Properties predicted by machine learning for real and hypothetical materials (not first-principles results):

When K2NiF4-type K₂MgF₄ is calculated with ML-r²SCAN, the average longitudinal optical (LO) phonon energy is 44.3 meV.
When Ca3As2 (Ia-3) is calculated with ML-r²SCAN, the average longitudinal optical (LO) phonon energy is 29.9 meV.
We ran ML-r2SCAN+rVV10 and r2SCAN on HgTa4O11 (C2/c) and found that its average longitudinal optical (LO) phonon energy is 73.0 meV.
We ran ML-r2SCAN+rVV10 and r2SCAN on TlScTe₂ (R3̄m, no. 166) and found that its average longitudinal optical (LO) phonon energy is 20.4 meV.
When Na5Te3 (I4/m) is calculated with ML-r2SCAN+rVV10 and r2SCAN, the average longitudinal optical (LO) phonon energy is 20.0 meV.
When Y₂NCl₃ (C2/m, no. 12) is calculated with ML-r²SCAN, the average longitudinal optical (LO) phonon energy is 44.3 meV.
When Rb₃POS₃ (Cmc2₁, no. 36) is calculated with ML-r²SCAN, the average longitudinal optical (LO) phonon energy is 22.7 meV.
When SrLaO(AsO₄) (C2/c, no. 15) is calculated with ML-r²SCAN, the average longitudinal optical (LO) phonon energy is 47.7 meV.
When Sr₆SeS₅ (C2/m, no. 12) is calculated with ML-r2SCAN+rVV10 and r2SCAN, the average longitudinal optical (LO) phonon energy is 33.7 meV.
When Sr3Ta3NbN2O18 (P-31c) is calculated with ML-r²SCAN, the average longitudinal optical (LO) phonon energy is 53.6 meV.
We ran ML-r²SCAN on HoOF (holmium oxyfluoride) (Pnma, no. 62) and found that its average longitudinal optical (LO) phonon energy is 59.5 meV.
We ran ML-r²SCAN on Li₄Be₃(VO₄)₃Br (P4̄3n, no. 218) and found that its average longitudinal optical (LO) phonon energy is 81.3 meV.